Calculated results with some random noise added

Within approximate hybrid DFT (HSE06), the F–Hf complex (FO–HfAl) in theta-alumina is found to have an association energy (positive = bound) for Fermi level at the valence band maximum of -1 eV.
The Cl–N complex (ClSe–NSe) in 2H-tungsten diselenide was studied in approximate hybrid DFT (HSE06), where its association energy (positive = bound) for (Cl_Se–N_Se)^0 from Cl_Se^+ + N_Se^- equals 0.59 eV.
Within approximate hybrid DFT (HSE06), the F–vacancy complex (FO–VO) in periclase (magnesium oxide) is found to have an association energy (positive = bound) for (F_O–V_O)^3+ from F_O^+ + V_O^2+ of -0.48 eV.
Within approximate hybrid DFT (HSE06), Al on Hf's site next to a vacancy of O in HfZrO4 (Pc) (an ordered alloy) is found to have an association energy (positive = bound) for Fermi level in the middle of the gap of 1.23 eV.
The O–S complex (ON–SN) in c-boron nitride was studied in approximate hybrid DFT (HSE06), where its association energy (positive = bound) for (O_N–S_N)^0 from O_N^- + S_N^+ equals 1.33 eV.
Within approximate hybrid DFT (HSE06), S on P's site next to a vacancy of P in zinc-blende InP (F-43m) (remark: the host may rearrange around S_P–v_P(0)) is found to have an association energy (positive = bound) for neutral defects of 0.64 eV.
The In–Zn complex (InSi–ZnSi) in c-silicon was studied in approximate hybrid DFT (HSE06), where its association energy (positive = bound) for neutral defects equals 1.51 eV.
The Sn–vacancy complex (SnGa–VAs) in cubic gallium arsenide was studied in approximate hybrid DFT (HSE06) (remark: Sn_Ga–v_As can rearrange into a lower defect; v_As can rearrange into a lower defect), where its association energy (positive = bound) for neutral defects equals 1.53 eV.